Read every value below as a machine-learned estimate of what the stated method would give, not as a calculation or measurement. Some random noise has been added.

Applied to a complex of substitutional Al on the Si site and interstitial C in hafnon (hafnium orthosilicate), estimated HSE06 gives the complex binding energy for neutral pair from neutral constituents (positive = bound) as 2.8 eV.
Checked the estimated r²SCAN+rVV10 relaxed work of separation for Y(0001) bonded to YF3(010) with 0.80 ML of manganese in between (remark: this method failed a lab check: a work of adhesion's change between two substrates) and got about 0.5 J/m2.
Within estimated r2SCAN, the relaxed work of separation (cost per unit area of detaching the film, with the impurity on the more favourable face) for Ti-terminated Ti2AlC(0001) covered first with 1.3e15 atoms/cm² of hydrogen and then with Ca(111) (remark: not checked against measurements) comes to 1.0 J/m2.
Going by estimated HSE06, the association energy (neutral defects, > 0 is attractive) for a Nb-for-Si substitution adjacent to the Zn interstitial in hafnon (HfSiO4) should be about 0.21 eV.
In estimated HSE06, the interstitial binding energy (relative to the existing neutral cluster and a distant neutral interstitial, positive if bound) associated with an interstitial hydrogen atom added to a vacancy with four In on neighbouring lattice sites in diamond cubic silicon is 1.63 eV.
For the E_bind for neutral pair from neutral constituents (positive means attraction) for a rhenium–vacancy defect pair (Re_Hf–Va_O) in ordered Hf₀.₅Zr₀.₅O₂ (Pc, No. 7, ordered arrangement of the alloy atoms), the estimated HSE06 value is 2.50 eV.
For a defect pair of a substitutional Ca impurity and an interstitial Sc atom in diamond (C), estimated HSE06 gives the Eb (energy released on pairing) for neutral pair from neutral constituents as about 8.3 eV.
According to estimated r2SCAN, the relaxed adhesion energy (work per area to split the interface, minimized over which surface keeps the impurity) for In(101)/MgF2(110) with sulfur at 5.1 atoms per nm² between film and substrate (remark: not checked against measurements) equals about 0.2 J/m2.
If you need the work of separation (relaxed separated slabs minus the joined interface, per unit area, with the impurity on its preferred side) for Ir(111) deposited over oxygen at a dose of 1.2e15 cm^-2 on quartz-type GeO2(0001) (remark: this method failed a lab check: a work of adhesion's change between two substrates), estimated r²SCAN+rVV10 gives about 0.40 J/m2.
